Estimated by a model fitted to DFT

HfO2 (hafnium oxide) [Pca21, no. 29], pair made of the vanadium interstitial and a Si dopant on an O site; ML-estimated HSE06 hybrid DFT (remark: shallow levels aren't counted); transition level ε(2+/+) measured from the VBM 2.69 eV
ordered Hf0.5Zr0.5O2 [Pc, no. 7], Ca_{Hf}–Be_{Zr} pair, ordered alloy phase; ML-estimated HSE06 hybrid DFT (remark: shallow levels aren't counted); acceptor ionization energy (0/−) 1.32 eV